Estimates for ideal, clean interfaces

Compound  Method  Remark  Work of separation [J/m²]
Pm-3m YB6(110) on Pm-3m RuAl(110)  ML-predicted r2SCAN+rVV10  -  3.88
I41/amd TbVO4(100) on P-3m1 Hf2N2S(0001)  ML-predicted r2SCAN+rVV10  -  1.2
P-1 HZO (001) [baddeleyite (001)] with a P6/mmm hafnium diboride (11-20) overlayer  ML-predicted r2SCAN+rVV10  this method failed a lab check: work of separation  2.2
Pm-3m ErMg (100) with a Fd-3m LaRu2 (100) overlayer  ML-predicted r2SCAN+rVV10  -  3.44
Fm-3m NbC(100) on I4/mcm Co2B(101)  ML-predicted r2SCAN+rVV10  -  3.68
Fm-3m palladium (110) with a Fm-3m LaMg3 (100) overlayer  ML-predicted r2SCAN+rVV10  -  4.38
Pm-3m potassium auride oxide (100) with an I4/mmm TiGa3 (112) overlayer  ML-predicted r2SCAN+rVV10  this method failed a lab check: work of separation  0.81
P4/mmm titanium aluminide (001) with an I4/mcm Ir3Si (101) overlayer  ML-predicted r2SCAN+rVV10  -  5.86
Fd-3m LaRu2(100) on R-3c LaAlO3(01-12)  ML-predicted r2SCAN+rVV10  this method failed a lab check: work of separation  3.05
Cmcm BaPd(010) on P63/mcm Zr5Al3C(10-10)  ML-predicted r2SCAN+rVV10  -  1.61
Pd(111) on O-ended PdCoO2(0001) (delafossite structure)  ML-predicted r2SCAN+rVV10  this method has passed no lab check, and failed one on pairs that react  2.92
Pm-3m barium zirconate (100) with a P4/mmm CuAu (110) overlayer  ML-predicted r2SCAN+rVV10  this method failed a lab check: work of separation  1.12